tetragonal Y-Ti-Fe compound YTi3Fe2 (space group P4/mmm, No. 123) was studied in ML-r²SCAN, where its estimated band gap with spin-orbit coupling equals 0.00 eV.
Within ML-r²SCAN, rhombohedral Ca-Ir compound CaIr3 (space group R-3m, No. 166) is found to have an interband ε2 (5 eV) of 6.46.
Within ML-r²SCAN, monoclinic Zn-W-Al compound Zn2W3Al (space group C2/m, No. 12) is found to have an interband ε2 (3 eV) of 21.4.
tetragonal Y3InS2O4 (space group P4/n, No. 85) was studied in ML-r²SCAN, where its highest phonon frequency equals 637 cm-1.
cubic Cs2RbWF6 (cesium rubidium tungsten fluoride) (space group Fm-3m, No. 225) was studied in ML-r2SCAN+U, where its estimated least direct gap slope with log volume equals -3.45 eV.
orthorhombic NdNiSi (neodymium nickel silicide) (space group Pnma, No. 62) was studied in ML-r²SCAN, where its interband ε2 (3 eV) equals 12.7.
rhombohedral Hf-Cr-Co compound Hf3CrCo8 (space group R3m, No. 160) was studied in ML-r²SCAN, where its bulk over shear modulus equals 2.90.
Within ML-r²SCAN, orthorhombic YTa2O6F (space group Imma, No. 74) is found to have an estimated gap slope with log volume of -2.95 eV.
monoclinic Li2IrO4 (lithium iridium oxide) (space group C2/m, No. 12) was studied in ML-r²SCAN, where its magnetisation equals 0.003 T.
an Im-3m Nb(111)/Pm-3m YbPd(110) junction was studied in ML-r2SCAN+rVV10, where its contact potential equals 0.51 eV.
orthorhombic Er3Zn4Ge4 (erbium zinc germanide) (space group Immm, No. 71) was studied in ML-r²SCAN, where its least unscreened plasma energy over polarisations equals 3.10 eV.
Within ML-r²SCAN, rhombohedral Pb2SbS (space group R-3m, No. 166) is found to have an absorption of a small sphere in water (700 to 1350 nm) of 3.47 μm²/μm³.
Within ML-HSEsol, orthorhombic Cs7GePd4I24 (space group Fmm2, No. 42) is found to have a magnetic moment of 0.004 μB per atom.
rhombohedral CoHf2B6 (cobalt hafnium boride) (space group R3m, No. 160) was studied in ML-r²SCAN, where its hydrostatic bulk modulus equals 247 GPa.
triclinic Ti4VCu4P3H4O20 (space group P1, No. 1) was studied in ML-r²SCAN, where its electron density of states mass equals 9.6 m_e.
R-3m CsICl2(01-12) on I-42d AgAlS2(101) was studied in ML-r2SCAN+rVV10 with HSE06 band edges, where its conduction offset (film less substrate) equals -0.66 eV.